Surrogate-model predictions

| Crystal | Space group | Case | Method | Result |
|---|---|---|---|---|
| HfO2 | Pca21 | Mn on Hf's site next to W on Hf's site | ML-hybrid DFT (HSE06) | association energy (positive means attraction) for Mn_{Hf}•• + W_{Hf}•• -> (Mn_{Hf}–W_{Hf})•••• -0.4 eV |
| 2H-WSe2 | P63/mmc | Zn on W's site next to interstitial Na | ML-hybrid DFT (HSE06) | association energy (positive means attraction) for neutral pair from neutral constituents 1.7 eV |
| diamond cubic elemental silicon | - | vanadium interstitial adjacent to a substitutional antimony dopant | surrogate hybrid DFT (HSE06) | association energy (positive means attraction) for neutral pair from neutral constituents 0.34 eV |
| wurtzite GaN | P63mc | B on Ga's site next to interstitial Ni | surrogate hybrid DFT (HSE06) | association energy (positive means attraction) for neutral pair from neutral constituents 0.75 eV |
| InGaZnO₄ (indium gallium zinc oxide) | P2/m | substitutional tantalum on the zinc site adjacent to substitutional lutetium on the gallium site, an ordered alloy | ML-estimated hybrid DFT (HSE06) | association energy (positive means attraction) for Lu_{Ga}× + Ta_{Zn}••• -> (Lu_{Ga}–Ta_{Zn})••• 0.16 eV |
| zinc-blende InP | F-43m | Cl on P's site next to S on P's site | estimated hybrid DFT (HSE06) | association energy (positive means attraction) for Fermi level at the valence band maximum -0.51 eV |
| ZB gallium(III) arsenide | - | hydrogen interstitial adjacent to substitutional hafnium on the gallium site | ML-estimated hybrid DFT (HSE06) | association energy (positive means attraction) for Hf_{Ga}• + Hᵢ• -> (Hf_{Ga}–Hᵢ)•• -0.2 eV |
| HfZrO₄ (hafnium zirconate) | Pc | hafnium vacancy defect adjacent to substitutional yttrium on the hafnium site, an ordered alloy | estimated hybrid DFT (HSE06) | association energy (positive means attraction) for Y_{Hf}• + Vac_{Hf}× -> (Y_{Hf}–Vac_{Hf})• 1.13 eV |
| bixbyite scandium(III) oxide | - | substitutional zirconium on the scandium site adjacent to substitutional titanium on the scandium site | estimated hybrid DFT (HSE06) | association energy (positive means attraction) for Ti_{Sc}′ + Zr_{Sc}× -> (Ti_{Sc}–Zr_{Sc})′ 0.29 eV |
| B1 magnesia | - | substitutional lithium on the magnesium site adjacent to substitutional lanthanum on the magnesium site | ML-hybrid DFT (HSE06) | association energy (positive means attraction) for neutral pair from neutral constituents 6.75 eV |
| C | Fd-3m | interstitial Cr next to interstitial vanadium (V, which isn't a vacancy) | ML-predicted hybrid DFT (HSE06) | association energy (positive means attraction) for Crᵢ• + vanadiumᵢ• -> (Crᵢ–vanadiumᵢ)•• 1.12 eV |
| 3C-SiC | F-43m | O on C's site next to interstitial Li | surrogate hybrid DFT (HSE06) | association energy (positive means attraction) for O_{C}• + Liᵢ• -> (O_{C}–Liᵢ)•• -0.16 eV |
| zinc-blende boron monoarsenide | - | fluorine interstitial adjacent to substitutional iron on the boron site | estimated hybrid DFT (HSE06) | association energy (positive means attraction) for neutral pair from neutral constituents 2.47 eV |
| α-beryllia | - | carbon interstitial adjacent to substitutional chlorine on the oxygen site | estimated hybrid DFT (HSE06) | association energy (positive means attraction) for neutral pair from neutral constituents 4.32 eV |
| diamond-cubic Ge | Fd-3m | N on Ge's site next to interstitial Cr | ML-estimated hybrid DFT (HSE06) | association energy (positive means attraction) for Fermi level at the conduction band minimum 1.64 eV |
| wurtzite ZnO | P63mc | In on Zn's site next to interstitial C | ML-hybrid DFT (HSE06) | association energy (positive means attraction) for In_{Zn}• + Cᵢ• -> (In_{Zn}–Cᵢ)•• -0.56 eV |